Estimates, from a fitted model

# ML-estimated Poisson ratio; ML-estimated bulk modulus [gigapascals]
Ta0.8Nb0.2B2 0.22 319
K3CaC6Hf6 0.22 87
RhTbBa3O6 0.29 111
I2O7 0.21 28.2
Ti2AlC0.4N0.6 0.19 160
AgI0.99Br0.01 0.41 24.2
In5V2 0.23 75
MoVSi 0.26 224
magnesium hexafluorotitanate 0.22 41.0
dihafnium nitride 0.27 192
NbO0.7N0.3 0.27 255
Gd3KH10 0.23 49.1
V4Ti6B7N3 0.19 256
H3Nb2C3N2 (space group Fm-3m) 0.26 98
F2Pb0.5Ca0.5 0.32 67
Al12Ho4As 0.21 84
sodium aurate 0.29 67
TiNbZn (space group Im-3m) 0.31 129
Mg3As0.8955Sb0.597Bi0.4975Te0.01 0.32 47.8
tellurium tetrabromide 0.27 10.4
Ho3Nb2 0.33 66
Sn8Cr4Y 0.23 75
TeH4 0.28 6.0
Cu2W 0.31 205
Cd0.7Mg2.3Sb1.4925Bi0.4975Te0.01 0.34 41.4
Er0.9Tm0.1 0.24 44.6
Cu2AlRh 0.30 168
PdScEr4 0.31 57
Ti1.007Se1.9S0.1 0.22 39.3